Values estimated by a neural network for possibly hypothetical materials:

[ML-r2SCAN] AsLi3O3 in R3c: energy of the next conduction band above the lowest one = 0.20 eV
[ML-r2SCAN] CaNiO7Ta2 in Immm: energy of the next conduction band above the lowest one = 0.16 eV
[ML-r²SCAN+rVV10] Ba3CaS4 in Cmmm: energy of the next conduction band above the lowest one = 0.05 eV
[ML-r²SCAN+rVV10] C3Ca3Te in Cmcm: energy of the next conduction band above the lowest one = 0.29 eV
[ML-r2SCAN] Ga2O9Rb2Sc2Si in P-3m1: energy of the next conduction band above the lowest one = 0.63 eV
[ML-r2SCAN] Cs3F20Gd5Rb2 in P-3m1: energy of the next conduction band above the lowest one = 0.04 eV
[ML-r²SCAN+rVV10] Ba3OTe2 in C2/c: energy of the next conduction band above the lowest one = 0.23 eV
[ML-r²SCAN+rVV10] C3H4N3OCsS3 in P-1: energy of the next conduction band above the lowest one = 0.10 eV
[ML-r²SCAN+rVV10] C3H9Al3FO14P3 in Cc: energy of the next conduction band above the lowest one = 0.04 eV
[ML-r2SCAN] KNaThF6 in P-3: energy of the next conduction band above the lowest one = 0.04 eV
[ML-r²SCAN+rVV10] C3H16As2N2O8 in C2/c: energy of the next conduction band above the lowest one = 0.46 eV
[ML-r2SCAN] TmCuSe2 in Pnma: energy of the next conduction band above the lowest one = 0.00 eV